Within ML-r2SCAN, amorphous Y34Hf30Al21La15 oxide (remark: a learned potential made the glass) is found to have an ε(0) of 18.1.
Within ML-r2SCAN and HSE06, BaFeO4 (barium ferrate(VI)) in P21/c is found to have a static k value of 11.1.
Within ML-r2SCAN+rVV10 with HSE06 band edges, Ir(111) on LiYF4(101) (scheelite structure) is found to have a φBn of 5.00 eV.
Within ML-HSE06, C4H5ICl4O2 in P-1 is found to have an estimated energy band gap of 3.81 eV.
the titanium diselenide–single-layer gallium selenide interface was studied in ML-r2SCAN+rVV10, where its ideal work of separation (unrelaxed) equals 0.25 J m⁻².
the HfGeSe4 bilayer was studied in ML-r2SCAN+rVV10 (remark: this method failed a lab check), where its work of adhesion equals 0.310 J m⁻².
Within ML-r2SCAN+U, Ca8NbMo15O32 in C2/m (at 300 kelvin) is found to have a lattice thermal conductivity without isotope scattering of 10.2 W/mK.
a RaBaAs(11-20) slab in R3m was studied in ML-r2SCAN+rVV10, where its specific surface energy equals 0.41 J m⁻².
The point defect Zr_La in alpha-lanthanum metaborate (Δμ at the growth limit of lowest defect ΔHf) was studied in ML-r2SCAN with HSE06 band edges (remark: further charges may be stable), where its formation energy for EF in the middle of the band gap equals 1.38 eV.
Pd(111) on Si-ended Ti3SiC2(0001) (312 MAX structure) was studied in ML-r2SCAN+rVV10 (remark: this method failed a lab check), where its interfacial work of separation equals 4.52 J m⁻².
hexagonal chromium antimonide (10-10) on top of tetragonal silver aluminum sulfide (101) was studied in ML-r2SCAN+rVV10 (remark: this method failed a lab check), where its interfacial work of separation equals 0.91 J m⁻².
Within ML-r2SCAN+rVV10, the nickel disilicide (111)–single-layer molybdenum diselenide interface is found to have an ideal work of separation (unrelaxed) of 0.39 J m⁻².
Within ML-r2SCAN+rVV10, Sc2Co7 in Cccm is found to have an estimated energy band gap of 0.00 eV.
ordered Sr0.5Ca0.5SnO3 in Pmc21 was studied in ML-r2SCAN, where its effective mass of electrons equals 0.36 m_e.
The (101) surface of Sc2RuAg3 in P4/mmm was studied in ML-r2SCAN, where its workfunction equals 3.68 eV.
Ti3Ir on top of amorphous silica was studied in ML-r2SCAN (remark: a learned potential made the glass; this method failed a lab check), where its effective metal work function equals 3.72 eV.